None of the values below was calculated or measured; each is a machine-learned estimate of what the named method would yield. Some random noise has been added.

Turning to a substitutional B atom at the interface between Si$_{0.9}$Ge$_{0.1}$O$_2$ and Si(001) (remark: an idealized interface; a learned potential made the glass), the estimated r²SCAN segregation energy amounts to -0.50 eV.
For Na on Si(001) with an interstitial Ag atom at the interface (remark: an idealized interface), the interface segregation energy (referenced to the dopant inside the semiconductor, negative if the best interface site attracts it) expected from estimated r²SCAN is about -2.2 eV.
With estimated r²SCAN, the interfacial dopant segregation energy for Pt at an interstitial site where Nb$_5$Si$_3$ meets Ge(001) (remark: an idealized interface) is -3.2 eV.
Within the estimated r²SCAN approximation, the segregation energy (minimum dopant energy over interface sites minus its energy within the semiconductor) for the Ru interstitial at the buried interface of Zr$_6$FeAl$_2$ (relaxed from COD 8104156)-covered Si(001) (remark: an idealized interface) takes the value about -2.4 eV.
Evaluating the dopant segregation energy for Ga on the Si sublattice at the Ta$_{0.6}$Si$_{0.4}$O$_{2.3}$/Si(001) interface (remark: an idealized interface; a learned potential made the glass) with estimated r²SCAN gives about 0.0 eV.
Estimated r²SCAN predicts the segregation energy (final minus initial energy as the dopant leaves the semiconductor interior for the best interface site) for the Na interstitial placed at the Rh-on-SiGe(001) interface (remark: an idealized interface) to be about -2.2 eV.
Estimated interfacial dopant segregation energy for an interstitial H atom located at the SiGe(110)/VGe$_2$ boundary (remark: an idealized interface) (estimated r²SCAN): -1.3 eV.
The segregation energy (minimum dopant energy over interface sites minus its energy within the semiconductor) that estimated r²SCAN assigns to Ag$_3$Sb on Si(111) with an interstitial Ta atom at the interface (remark: an idealized interface) is -2.1 eV.
